Surrogate-model predictions

[surrogate r2SCAN+rVV10] P63/mmc Zn(0001) on R-3m RbTmO2(0001) (remark: this method failed a lab check: work of separation): work per unit area to separate the interface into two free surfaces = 0.37 J/m^2
[surrogate r2SCAN+rVV10] Ba2HfS4(001) [I4/mmm] with an InNbO4(010) [P2/c] overlayer: work per unit area to separate the interface into two free surfaces = 1.31 J/m^2
[surrogate r2SCAN+rVV10] Ba2ZnBi2(011) [Ibam] with a LaAlO3(11-20) [R-3c] overlayer: work per unit area to separate the interface into two free surfaces = 1.07 J/m^2
[surrogate r2SCAN+rVV10] Fm-3m Cs2GeF6(111) on R-3 MgPSe3(0001): work per unit area to separate the interface into two free surfaces = 0.2 J/m^2
[surrogate r2SCAN+rVV10] P63/mmc Mg(0001) on Pnma YScO3(110) (remark: this method failed a lab check: work of separation): work per unit area to separate the interface into two free surfaces = 0.99 J/m^2
[surrogate r2SCAN+rVV10] CuCrO2(1-102) [R-3m] with a Ta(110) [Im-3m] overlayer (remark: this method failed a lab check: work of separation): work per unit area to separate the interface into two free surfaces = 2.99 J/m^2
[surrogate r2SCAN+rVV10] Sm2O2Te(101) [I4/mmm] with a KH(100) [Fm-3m] overlayer: work per unit area to separate the interface into two free surfaces = 0.55 J/m^2
[surrogate r2SCAN+rVV10] RuAl(100) [Pm-3m] with a Pt2Ge(10-11) [P-62m] overlayer: work per unit area to separate the interface into two free surfaces = 4.37 J/m^2
[surrogate r2SCAN+rVV10] AgCu2PS4(110) [Pmn2_1] with a SnO2(100) [P4_2/mnm] overlayer: work per unit area to separate the interface into two free surfaces = 0.41 J/m^2
[surrogate r2SCAN+rVV10] TaN(10-10) [P-6m2] with an Al(110) [Fm-3m] overlayer: work per unit area to separate the interface into two free surfaces = 2.25 J/m^2
[surrogate r2SCAN+rVV10] Cs2HgO2(101) [I4/mmm] with a KLaS2(0001) [R-3m] overlayer: work per unit area to separate the interface into two free surfaces = 0.78 J/m^2
[surrogate r2SCAN+rVV10] CaF2(110) [Fm-3m] with an AuSn(0001) [P6_3/mmc] overlayer (remark: this method failed a lab check: work of separation): work per unit area to separate the interface into two free surfaces = 0.32 J/m^2